Estimates, from a fitted model

# ML-estimated low-frequency dielectric constant; ML-estimated fundamental band gap [eV]
BaZr$_{0.97}$Ti$_{0.03}$Ge$_3$O$_9$ (P$\bar{6}$c2) | 9.6, 5.01
Ca$_4$Nb$_2$O$_9$ | 17.2, 4.19
Ba$_2$DyNbCe$_{0.0162}$Pr$_{0.0018}$O$_{6.04}$ | 41.1, 3.76
Sn$_{0.96}$Mn$_{0.04}$O$_2$ | 13.0, 3.69
Rb$_3$Mn$_2$FeCo$_3$F$_{15}$ | 6.8, 4.07
BiCl | 21.1, 0.58
SrCrBO$_4$ | 9.5, 2.99
BaAgAs$_3$S$_9$ | 12.1, 2.14
Ba$_{1.94}$Ca$_{0.06}$YTaO$_6$ | 36.4, 4.55
KCr$_3$Ru$_3$Cl$_{19}$ | 5.8, 1.35
Sr$_4$NiCl$_6$ | 7.9, 1.95
Na2Al3Si12AgO30 | 5.6, 5.69
SnS$_{0.78}$Te$_{0.22}$ | 47.7, 0.82
MnRuO$_3$ | 18.7, 0.83
Fe$_{0.8}$V$_{0.2}$Se | 15.8, 0.73
SrPrYO$_4$ | 21.2, 5.08